Crystal	Space group	Case	Method	Remark	Trap level Et − Ev (0/-1) [eV]
Mg3P2	P-3m1	Li on Mg's site	ML-DD-RSH-CAM	further charges may be stable	0.00
Al2SiO5	Pnnm	Pt substituting for Si	ML-HSE06	further charges may be stable	3.91
alpha-zirconium tungstate	-	H in an interstitial position	ML-HSE06	further charges may be stable	4.58
ordered Cd0.125Zn0.875Se	F-43m	Br substituting for Se	ML-HSE06	further charges may be stable	2.43
ordered CuAlTe0.5Se1.5	C2	N substituting for Se	ML-HSE06	further charges may be stable	0.09
Bi2TiO5	Pnma	N substituting for O	ML-HSE06	further charges may be stable	0.86
silicon disulfide	I4_1/acd	S on the Si site	ML-DD-RSH-CAM	further charges may be stable	2.75
barium hexafluorostannate	R-3	K substituting for Ba	ML-r2SCAN with HSE06 band edges	further charges may be stable	2.16
Zn2MoO4(TeO3)	P2_1	Li substituting for Zn	ML-r2SCAN with HSE06 band edges	further charges may be stable	1.21
CdMgSe2	Cm	Mg vacancy	ML-r2SCAN+rVV10 with HSE06 band edges	further charges may be stable	1.03
dysprosium tantalate	Pnc2	W substituting for Ta	ML-HSE06	further charges may be stable; 4f levels left out	4.44
MgTiN2	I-42d	Ru substituting for N	ML-HSE06	further charges may be stable	2.52
Rb3CuGe4	Pmmn	Ge interstitial	ML-r2SCAN with HSE06 band edges	further charges may be stable	1.12
silver tellurite	P2_1/c	N substituting for Te	ML-DD-RSH-CAM	further charges may be stable	1.57
ScOCl	Pmmn	Mg on Sc's site	ML-r2SCAN+rVV10 with HSE06 band edges	further charges may be stable	1.16
Zr2Pd2InSb	I-42d	Al substituting for Zr	ML-HSE06	further charges may be stable	0.11